A fitted model's guesses (not simulated directly)

According to ML-DFT-r2SCAN, Th2Te3O11 (P21/c) has a hole mass of 3.1 mₑ.